Surrogate-model predictions

* HfO2 (Pca21, No. 29), Ti_Hf-Mo_Hf: estimated HSE06 binding energy (positive if they attract) (Mo_Hf(0) + Ti_Hf(0) → Mo_Hf–Ti_Hf(0)) 0.08 eV
* monoclinic Ga2O3, Zn_Ga-C_Ga: ML-HSE06 binding energy (positive if they attract) (C_Ga(+1) + Zn_Ga(-1) → C_Ga–Zn_Ga(0)) 0.74 eV
* wurtzite GaN, Li_Ga-Hf_Ga: ML-HSE06 binding energy (positive if they attract) (Hf_Ga(+1) + Li_Ga(0) → Hf_Ga–Li_Ga(+1)) 0.29 eV
* 4H-CSi, Pt_C-F_C: surrogate HSE06 binding energy (positive if they attract) (F_C(0) + Pt_C(-1) → F_C–Pt_C(-1)) 2.36 eV
* h-BN (P63/mmc), Hf on B's site next to N on B's site: ML-predicted HSE06 binding energy (positive if they attract) (Fermi level at mid-gap) 1.2 eV
* θ-Al2O3, Cl_i-Be_Al: ML-HSE06 binding energy (positive if they attract) (Be_Al(-1) + Cl_i(0) → Be_Al–Cl_i(-1)) 0.76 eV
* quartz (O2Si) (P3221, No. 154), Sn_Si-Nb_Si: ML-predicted HSE06 binding energy (positive if they attract) (Fermi level at the valence band's top) 0.05 eV
* c-Si, C_Si-Ag_Si: surrogate HSE06 binding energy (positive if they attract) (between neutral defects) 0.77 eV
* wurtzite ZnO (P63mc), interstitial K next to interstitial Li: ML-predicted HSE06 binding energy (positive if they attract) (between neutral defects) -0.33 eV
* C (Fd-3m, No. 227), Be_i-Pt_C: ML-HSE06 binding energy (positive if they attract) (Pt_C(-1) + Be_i(+1) → Pt_C–Be_i(0)) 3.05 eV
* α-quartz GeO2, F_i-Ti_Ge: surrogate HSE06 binding energy (positive if they attract) (Ti_Ge(0) + F_i(-1) → Ti_Ge–F_i(-1)) 0.44 eV
* ZB AsGa, Ni_i-As_Ga: ML-estimated HSE06 binding energy (positive if they attract) (As_Ga(0) + Ni_i(0) → As_Ga–Ni_i(0)) 0.51 eV
* α-Ge, N_i-Zn_Ge: ML-HSE06 binding energy (positive if they attract) (Fermi level at mid-gap) 0.98 eV